ML-DFT (r2SCAN) predicts that the Au-Fe-Sn compound AuFe₃Sn₂ (Cmmm, #65) has a bulk modulus of 116 GPa. ML-HSE06 + spin-orbit coupling gives the HgZnS (Hg content 68.75%)/AlAsSb (Sb content 6.25%) heterojunction, strained to ZnSe (001) (remark: this method failed a lab check) an electron barrier from the first layer into the second of 1.23 eV. ML-DFT (r2SCAN) predicts that Mn₄BiAs₃S₈Br₄ (P2₁/c, #14) has a mean electron mass of 1.60 electron masses. ML-DFT (r2SCAN) predicts that a (1 1 3)-oriented surface of Zr₂₀Ti₃Ge₂O₅₀ (Fmm2, #42) has a surface energy of 1.29 J/m².